At the ML-r2SCAN+rVV10 level, SmMoO4Br (space group C2/m, No. 12) shows a bulk modulus of 68 GPa.
At the ML-DFT-r2SCAN level, amorphous Zr–Ge–Hf–Si–O–N (29.2 at.% Zr, 3.8 at.% Ge, 2.7 at.% Hf, 2.3 at.% Si, 34.1 at.% O and 27.9 at.% N) (remark: a learned potential made the glass) shows a static dielectric constant of 25.6.
According to ML-r2SCAN+rVV10, the Bi(0001)/Li3PO4(110) (lithiophosphate structure) interface (remark: this method failed a lab check) has a work of separation of 0.21 J/m².
At the ML-DFT-HSE06 level, CrSiTe3(10-11) (space group P-31m, No. 162) (from the bulk band edges) shows an ionization potential of 5.33 eV.
At the ML-r2SCAN+rVV10 level, FrF (space group Pbcm) shows an electron effective mass of 0.36 m_e.
According to ML-r2SCAN with HSE06 band edges, a Sr-site vacancy in SrAgTeF (space group P4/nmm, No. 129) (in the growth limit that most favours this defect) (remark: further charges may be stable) has a formation energy with Fermi level in mid gap of -0.07 eV.
At the ML-DFT-r2SCAN level, NiPd6Tl (space group P4/mmm, No. 123) shows a predicted band gap of 0.00 eV.
At the ML-r2SCAN+rVV10 with HSE06 band edges level, the CsCl-type ThTe(111)/perovskite CaSnO3(100) interface (remark: this method failed a lab check) shows an electron barrier of -0.21 eV.
According to ML-r2SCAN+rVV10 with HSE06 band edges, the Pb(001)/MgTiO3(10−14) (ilmenite structure) interface has an electron barrier of 0.95 eV.
According to ML-DFT-r2SCAN, La2O2(CO3) (space group Cmcm, No. 63) has a shear modulus of 43.2 GPa.
At the ML-DFT-HSE06 level, HfGe3O8 (space group Ia-3, No. 206) shows a predicted band gap of 5.04 eV.
At the ML-r2SCAN+rVV10 level, C22H30N4O2 (space group P-1, No. 2) shows an electron effective mass of 5.9 m_e.
At the ML-DFT-r2SCAN level, PaZn6(101) (space group P4/mmm, No. 123) shows a work function of 4.07 eV.
According to ML-DFT-r2SCAN, a-SiO2 with a MoIn metal gate (remark: a learned potential made the glass; this method failed a lab check) has an effective work function of 4.14 eV.
According to ML-DFT-r2SCAN, crystalline WSnC2 on amorphous Al2O3 with 7 O/nm² between them (remark: a learned potential made the glass) has a unrelaxed work of separation of 1.71 J/m².
At the ML-DFT-r2SCAN level, amorphous In37.8P1.6O60.6 (remark: a learned potential made the glass) shows a static dielectric constant of 15.8.